tetragonal La2LiN2 (I4/mmm, tetragonal)
functional: ML-r²SCAN
elastic constant C11: 153 GPa